- In0.8125Al0.1875Sb/In0.1875Al0.8125Sb, (001) orientation, at the in-plane lattice constant of GaSb: ML-HSE06 with spin–orbit coupling (remark: this method failed a lab check) conduction-band offset (second layer minus the first layer) 0.39 eV
- Sn/Si0.3125Ge0.6875, (001) orientation, at the in-plane lattice constant of Si: ML-HSE06 with spin–orbit coupling (remark: this method failed a lab check) conduction-band offset (second layer minus the first layer) 0.03 eV
- Al0.8125Ga0.1875N/Cd0.25Zn0.75O, (10−10) orientation, at the in-plane lattice constant of In0.0625Ga0.9375N: ML-HSE06 with spin–orbit coupling (remark: this method failed a lab check) conduction-band offset (second layer minus the first layer) -1.58 eV
- In0.6875Ga0.3125As/In0.375Al0.625As0.75P0.25, (001) orientation, at the in-plane lattice constant of In0.625Al0.375As: ML-HSE06 with spin–orbit coupling (remark: this method failed a lab check) conduction-band offset (second layer minus the first layer) 0.90 eV
- In0.1875Al0.0625Ga0.75As/Al0.5625Ga0.4375As0.5Sb0.5, (110) orientation, at the in-plane lattice constant of GaAs: ML-HSE06 with spin–orbit coupling (remark: this method failed a lab check) conduction-band offset (second layer minus the first layer) 0.17 eV
- GaP/Al0.375Ga0.625As0.75P0.25, (110) orientation, at the in-plane lattice constant of In0.5625Al0.4375P: ML-HSE06 with spin–orbit coupling (remark: this method failed a lab check) conduction-band offset (second layer minus the first layer) 0.27 eV
- Al0.8125Ga0.1875As0.5Sb0.5/GaAs0.1875Sb0.8125, (001) orientation, at the in-plane lattice constant of GaAs0.25Sb0.75: ML-HSE06 with spin–orbit coupling (remark: this method failed a lab check) conduction-band offset (second layer minus the first layer) -0.32 eV
- In0.9375Al0.0625As/Hg0.125Zn0.125Cd0.3125Mg0.4375Se, (001) orientation, at the in-plane lattice constant of InP: ML-HSE06 with spin–orbit coupling (remark: this method failed a lab check) conduction-band offset (second layer minus the first layer) 0.41 eV
- Zn0.0625Cd0.9375Te/Hg0.5Mg0.5S0.125Se0.125Te0.75, (001) orientation, at the in-plane lattice constant of CdTe: ML-HSE06 with spin–orbit coupling (remark: this method failed a lab check) conduction-band offset (second layer minus the first layer) -0.37 eV
- Si0.53125Ge0.46875/Si0.3125Ge0.6875, (001) orientation, at the in-plane lattice constant of Si0.75Ge0.25: ML-HSE06 with spin–orbit coupling (remark: this method failed a lab check) conduction-band offset (second layer minus the first layer) 0.08 eV
- In0.375Al0.625P/Al0.9375Ga0.0625As, (001) orientation, at the in-plane lattice constant of GaAs: ML-HSE06 with spin–orbit coupling (remark: this method failed a lab check) conduction-band offset (second layer minus the first layer) 0.12 eV
- In0.125Ga0.875As/In0.1875Al0.1875Ga0.625As, (001) orientation, at the in-plane lattice constant of In0.125Ga0.875As: ML-HSE06 with spin–orbit coupling (remark: this method failed a lab check) conduction-band offset (second layer minus the first layer) 0.16 eV